Estimates for ideal, clean interfaces

| Crystal | Method | Remark | Interfacial work of separation [J/m²] |
|---|---|---|---|
| WTe2 (001) on NbSe2 (0001) | ML-estimated r2SCAN+rVV10 | - | 0.39 |
| CoSi (001)/Nb (110) interface | ML-estimated r2SCAN+rVV10 | this method has passed no lab check, and failed one on pairs that react | 4.34 |